Machine-learning estimates, not calculations

| Compound | Symmetry | Case | Method | Result |
|---|---|---|---|---|
| HfO2 | P21/c | vacancy-mediated tellurium diffusion, monoclinic, on O's site, paired with a vacancy of O, charge +2 | surrogate r2SCAN | migration barrier 2.96 eV |
| GeO2 | - | diffusing Cr interstitials carrying total charge +1, rutile | surrogate r2SCAN | energy barrier for diffusion (excluding formation) 0.5 eV |
| monoclinic ZrO2 | - | Mo(i) in charge state +6 | ML-r2SCAN | rate-limiting migration barrier 2.22 eV |
| SiC | - | interstitial In atoms carrying total charge -1, 4H | estimated r2SCAN | hopping barrier for long-range diffusion 2.11 eV |
| SiGe, ordered as zinc blende (the real alloy is random) | - | interstitially diffusing Pd in the +2 charge state | surrogate r2SCAN | rate-limiting migration barrier 0.63 eV |
| rhombohedral LaAlO$_{3}$ | - | vanadium diffusing interstitially, q=+2 | surrogate r²SCAN | migration barrier 1.95 eV |
| α-Al2O3 | - | interstitial As atom [0] | ML-predicted r2SCAN | long-range migration barrier 1.61 eV |
| GaSb | F-43m | vanadium migration by the interstitial mechanism, zinc-blende, charge +1 | ML-estimated r2SCAN meta-GGA | migration barrier 0.9 eV |
| TiO2 | P42/mnm | Fe migration by the interstitial mechanism, rutile, charge 0 | ML-predicted r2SCAN | long-range migration barrier 0.52 eV |
| In2O3 | Ia-3 | Ba hopping via vacancies, bixbyite, on In's site, paired with a vacancy of In, charge -4 | ML-HSE06 | energy barrier for diffusion (excluding formation) 2.42 eV |
| GaAs | F-43m | P migration by the vacancy mechanism, zinc-blende, on As's site, paired with a vacancy of As, charge -2 | ML-predicted r2SCAN | hopping barrier for long-range diffusion 2.44 eV |